Crystal  Space group  Case  Theory  Remark  Result
La2DyWS6Cl3  P21/m  (1-10) surface  ML-r²SCAN+rVV10  4f levels left out  ionization potential 6.3 eV
Y$_{11}$Cr$_{2}$Si$_{4}$Sb$_{4}$As$_{3}$  P$\bar{4}$3m, no. 215  -  ML-r2SCAN  -  resistivity at 300 K 103 μΩ cm